Estimated by a model fitted to DFT

Fe (110) (Im-3m)/Cu3PSe4 (010) (Pmn21) by ML-estimated r2SCAN+rVV10 (remark: this method failed a lab check: work of separation) => separation work 2.1 J m-2
ScAl3 (100) (Pm-3m)/Cu3Au (100) (Pm-3m) by ML-estimated r2SCAN+rVV10 => separation work 3.4 J m-2
Fe (100) (Im-3m)/TeO3 (11-20) (R-3c) by ML-estimated r2SCAN+rVV10 (remark: this method failed a lab check: work of separation) => separation work 3.8 J m-2
Ir (100) (Fm-3m)/MgBr2 (0001) (P-3m1) by ML-estimated r2SCAN+rVV10 (remark: this method failed a lab check: work of separation) => separation work 0.4 J m-2